Machine-learning estimates, not calculations

At the ML-HSE06 level, the H_i defect next to the Ga_Si substitutional defect in 3C-SiC shows an equilibrium binding energy at the valence band's top of 0.9 eV.

At the estimated HSE06 level, a complex of substitutional W on the Hf site and the C_Hf substitutional defect at nearest-neighbour separation in o-HfO2 (space group Pca21) (remark: shallow levels aren't counted) shows a ε(-5/-6) − E_V of 5.5 eV.

According to ML-predicted HSE06, In substituting for Al with an extra Na atom between lattice sites as its nearest neighbour in theta-Al2O3 (space group C2/m) (remark: shallow levels aren't counted) has a ε(+1/-1) referenced to the valence band edge of 5.83 eV.

According to ML-predicted HSE06, a complex of substitutional Ga on the As sublattice and an extra, interstitial K atom in zinc-blende GaAs (space group F-43m) has a Fermi-level-dependent binding energy at the conduction band's bottom of 0.85 eV.

According to ML-HSE06, Be on the C site next to interstitial K in C (space group Fd-3m) has an energy gain upon Be_C(-2) + K_i(+1) → Be_C–K_i(-1) of 3.01 eV.

At the ML-estimated HSE06 level, the F-on-O substitution as a nearest neighbour of Zn occupying one Sn site in alpha-SnO (space group P4/nmm) shows an energy gain upon F_O(+1) + Zn_Sn(-1) → F_O–Zn_Sn(0) of 0.45 eV.

According to estimated HSE06, a Fe atom at an interstitial site beside a Mg_Si substitution in α-quartz SiO2 has a binding energy of the pair in charge state -1 of 3.06 eV.

According to surrogate HSE06, lanthanum at a zirconium site beside copper substituting for zirconium in HfZrO4 (space group Pc) (an ordered alloy) has a binding energy, neutral complex from neutral partners of 1.24 eV.

According to surrogate HSE06, an interstitial H atom and one N atom in place of a host O atom on neighbouring sites in rutile SnO2 (remark: shallow levels aren't counted) has a thermodynamic charge transition level (+6/+5) from the valence band of 0.29 eV.

According to estimated HSE06, a complex of C on the Al sublattice and one Cl atom in place of a host As atom at nearest-neighbour separation in zinc-blende AlAs (space group F-43m) (remark: shallow levels aren't counted) has a location of ε(+2/+1) above the valence band edge of 0.42 eV.

According to ML-estimated HSE06, Ca on Sr's site next to interstitial Fe in tetragonal SrTiO3 has a binding energy for all-neutral constituents of -0.01 eV.

According to surrogate HSE06, the B-on-Ga substitution immediately neighbouring the Ga_Zn substitutional defect in InGaZnO4 (space group P2/m) (an ordered alloy) has a binding energy of the +1 complex of 0.14 eV.